Machine-learning estimates, not calculations

ML-predicted r2SCAN+rVV10 gives wurtzite-structured AlN(112̄0) covered by Al₃Sc(111) (remark: this method failed its lab check) an interface separation energy of 2.1 J m⁻². ML-predicted r2SCAN+rVV10 predicts that a ZnSe₂(100) (Pa3̄)/BeO(112̄0) (P6₃mc) stack has a work of separation per unit area of 0.4 J m⁻². ML-predicted r2SCAN+rVV10 predicts that a ScSe(100) (Fm3̄m)/Cu₃VSe₄(100) (P4̄3m) stack (remark: this method failed a lab check: work of separation) has a work of separation per unit area of 1.2 J m⁻². ML-predicted r2SCAN+rVV10 predicts that a ZnCN₂(110) (I4̄2d)/KCuO₂(110) (Cmcm) stack has a work of separation per unit area of 0.5 J m⁻². ML-predicted r2SCAN+rVV10 predicts that Pm-3m LuMg(110) on I4/mcm Ba3SiO5(112) (remark: this method failed a lab check: work of separation) has a work of separation per unit area of 0.7 J m⁻². ML-predicted r2SCAN+rVV10 gives a Zr₃Al₃C₅(0001) (P6₃/mmc)/Pd₃Te₂(010) (Cmcm) stack a work of separation per unit area of 2.7 J m⁻². ML-predicted r2SCAN+rVV10 gives an YAg(110) (Pm3̄m)/SiO₂(110) (I4̄2d) stack (remark: this method failed a lab check: work of separation) a work of separation per unit area of 2.5 J m⁻². ML-predicted r2SCAN+rVV10 predicts that a CoSn₂(110) (I4/mcm)/AlGaN₂(010) (Pmc2₁) [wurtzite (10-10)] stack (remark: this method failed a lab check: work of separation) has a work of separation per unit area of 1.4 J m⁻². ML-predicted r2SCAN+rVV10 predicts that F-43m BAs(110) on Fm-3m NaBr(110) has a work of separation per unit area of 0.3 J m⁻². ML-predicted r2SCAN+rVV10 predicts that I-42d AgGaSe2(101) on P-4m2 InGaAs2(100) [zincblende (110)] has a work of separation per unit area of 0.6 J m⁻². ML-predicted r2SCAN+rVV10 gives a ThRh₃(110) (Pm3̄m)/Cu₂ZnSiTe₄(110) (I4̄2m) stack (remark: this method failed a lab check: work of separation) a work of separation per unit area of 2.5 J m⁻². ML-predicted r2SCAN+rVV10 predicts that F-43m BAs(110) on P21 Te2O5(10-1) has a work of separation per unit area of 2.2 J m⁻². ML-predicted r2SCAN+rVV10 predicts that a ZrSiS(001) (P4/nmm)/BaMg₂Sb₂(0001) (P3̄m1) stack (remark: this method failed a lab check: work of separation) has a work of separation per unit area of 0.5 J m⁻². ML-predicted r2SCAN+rVV10 gives rock salt-structured VC(001) covered by Tl(0001) (remark: this method has passed no lab check, and failed one on pairs that react) an interface separation energy of 1 J m⁻². ML-predicted r2SCAN+rVV10 predicts that a ZrN(100) (Fm3̄m)/YAg(100) (Pm3̄m) stack has a work of separation per unit area of 2.2 J m⁻². ML-predicted r2SCAN+rVV10 gives Fm-3m ScS(100) on P-3m1 BaMg2P2(0001) (remark: this method failed a lab check: work of separation) a work of separation per unit area of 0.8 J m⁻². ML-predicted r2SCAN+rVV10 gives Cmcm HfGe2(021) on Fm-3m Xe(111) (remark: this method failed a lab check: work of separation) a work of separation per unit area of 0.2 J m⁻². ML-predicted r2SCAN+rVV10 gives C2/m Ti8Se3(001) on Fm-3m CaF2(110) (remark: this method failed a lab check: work of separation) a work of separation per unit area of 0.9 J m⁻². ML-predicted r2SCAN+rVV10 gives a Pt₂Si(112) (I4/mmm)/BaCO₃(001) (Pnma) stack (remark: this method failed a lab check: work of separation) a work of separation per unit area of 0.5 J m⁻². ML-predicted r2SCAN+rVV10 gives a Hf(101̄1) (P6₃/mmc)/Pt₂Si(100) (I4/mmm) stack a work of separation per unit area of 4.6 J m⁻². ML-predicted r2SCAN+rVV10 gives Fm-3m InTe(110) on Pm-3m Ti3InN(100) a work of separation per unit area of 2 J m⁻². ML-predicted r2SCAN+rVV10 gives P-31m Ta2N(0001) on R-3c NaNO3(0001) (remark: this method failed a lab check: work of separation) a work of separation per unit area of 4.2 J m⁻². ML-predicted r2SCAN+rVV10 gives I4/mmm SrGa4(103) on Pm-3m NbO(100) a work of separation per unit area of 2.4 J m⁻². ML-predicted r2SCAN+rVV10 predicts that a TaN(100) (Fm3̄m)/NaCl(110) (Fm3̄m) stack (remark: this method failed a lab check: work of separation) has a work of separation per unit area of 0.5 J m⁻².